{"compound": "AuSn4(110)/PtSi(100)", "method": "ML-r²SCAN+rVV10", "closest atomic contact across the interface [Å]": 2.57}
{"compound": "hexagonal Ba2Zn6Sn3", "space_group": "P-62m", "method": "ML-DFT-r2SCAN", "ε2^inter(0.5 eV)": 17.2}
{"compound": "monoclinic BaPt(PO4)2", "space_group": "C2/m", "method": "ML-DFT-r2SCAN", "phonon free energy Fph(50 K) [meV/atom]": 88.5}
{"compound": "a-Ti0.51Al0.26Te0.23O1.87", "method": "ML-r²SCAN+rVV10", "remark": "a learned potential made the glass", "average number of nearest neighbors per cation": 4.92}